Predictions of a model fitted to DFT for real and hypothetical materials (not calculations).

Calculations on CeIn$_3$ in Fm-3m with ML-r2SCAN meta-GGA yield an elastic stiffness C11 of 95 GPa.